Estimated by a model fitted to DFT

ML-r2SCAN+rVV10 run on NiAl(110)/W2C(101) (ζ-Fe2N structure) stack (remark: this method has passed no lab check, and failed one on pairs that react) finished: ideal work of separation (W_sep) = 3.16 J m-2
ML-r2SCAN+rVV10 run on PdGa(100) on Nb3Al2C(100) finished: separation work = 3.23 J m-2
ML-r2SCAN+rVV10 run on Au(111) on Mo-ended Mo3Si(110) (A15 structure) (remark: this method has passed no lab check, and failed one on pairs that react) finished: ideal work of separation (W_sep) = 3.38 J m-2
ML-r2SCAN+rVV10 run on P4/nmm InBi(001) on P-43m Cu3TaS4(100) (remark: this method failed a lab check: work of separation) finished: separation work = 0.55 J m-2
ML-r2SCAN+rVV10 run on ZrC(100) on SiTe2(0001) finished: separation work = 0.91 J m-2
ML-r2SCAN+rVV10 run on YPd3(111) on CuSe2(010) finished: separation work = 2.01 J m-2
ML-r2SCAN+rVV10 run on Ti2N(110) on ThCl4(100) (remark: this method failed a lab check: work of separation) finished: separation work = 0.81 J m-2
ML-r2SCAN+rVV10 run on YB4(001) on bcc W(100) finished: separation work = 5.98 J m-2
ML-r2SCAN+rVV10 run on Pm-3m ZrRh3(110) on Fm-3m BaF2(111) (remark: this method failed a lab check: work of separation) finished: separation work = 1.06 J m-2
ML-r2SCAN+rVV10 run on HoS(100) on Sr2ZnN2(001) (remark: this method failed a lab check: work of separation) finished: separation work = 1.78 J m-2
ML-r2SCAN+rVV10 run on Nb2Se(001) on RbAlF4(001) (remark: this method failed a lab check: work of separation) finished: separation work = 0.16 J m-2
ML-r2SCAN+rVV10 run on Li2Te(111) on Cu2HgSiSe4(010) finished: separation work = 0.35 J m-2
ML-r2SCAN+rVV10 run on NiB(111) on NdScO3(100) (remark: this method failed a lab check: work of separation) finished: separation work = 1.58 J m-2
ML-r2SCAN+rVV10 run on hexagonal C(0001) on FeSe2(001) (remark: this method failed a lab check: work of separation) finished: separation work = 0.35 J m-2
ML-r2SCAN+rVV10 run on KTaO3(110) on WS2(0001) finished: separation work = 0.3 J m-2
ML-r2SCAN+rVV10 run on Ag(111)/TiAl-terminated Ti3AlN(001) (antiperovskite structure) stack (remark: this method has passed no lab check, and failed one on pairs that react) finished: ideal work of separation (W_sep) = 2.36 J m-2
ML-r2SCAN+rVV10 run on Pca21 HfO2(110) on R-3m LiCoO2(0001) finished: separation work = 1.97 J m-2
ML-r2SCAN+rVV10 run on MnGa(001) on BeO2H2(001) (remark: this method failed a lab check: work of separation) finished: separation work = 0.82 J m-2
ML-r2SCAN+rVV10 run on P63/mmc Ti3Al(10-10) on Fm-3m Ir(111) finished: separation work = 5.72 J m-2
ML-r2SCAN+rVV10 run on Ta3B2(100) on SiC2N4(110) (remark: this method failed a lab check: work of separation) finished: separation work = 1.18 J m-2
ML-r2SCAN+rVV10 run on PdSi(101) on P(010) (remark: this method failed a lab check: work of separation) finished: separation work = 0.95 J m-2
ML-r2SCAN+rVV10 run on YNi2(111) on CoSn(0001) finished: separation work = 3.93 J m-2
ML-r2SCAN+rVV10 run on Ni3Sn4(001) on V3Si(100) finished: separation work = 2.96 J m-2
ML-r2SCAN+rVV10 run on LiTl(100) on TiO2(101) [I41/amd] (remark: this method failed a lab check: work of separation) finished: separation work = 1.62 J m-2
ML-r2SCAN+rVV10 run on PdCu3(100) on AuZn(111) finished: separation work = 2.9 J m-2
ML-r2SCAN+rVV10 run on Cu2SnTe3(010) on ZrSiO4(100) (remark: this method failed a lab check: work of separation) finished: separation work = 0.52 J m-2
ML-r2SCAN+rVV10 run on KHgF3(100) on ferroelectric orthorhombic ZrO2(100) finished: separation work = 1.76 J m-2
ML-r2SCAN+rVV10 run on hexagonal GaN(10-10) on BaSb2O6(10-11) finished: separation work = 1.96 J m-2
ML-r2SCAN+rVV10 run on P63/mcm Zr5Al3C(0001) on R3m InSe(0001) (remark: this method failed a lab check: work of separation) finished: separation work = 1.74 J m-2
ML-r2SCAN+rVV10 run on Ni(100) on PbF4(001) (remark: this method failed a lab check: work of separation) finished: separation work = 2.64 J m-2
ML-r2SCAN+rVV10 run on Nb6C5(11-1) on Pt(111) finished: separation work = 4.43 J m-2
ML-r2SCAN+rVV10 run on FeNi(100) on Ag(111) finished: separation work = 3.04 J m-2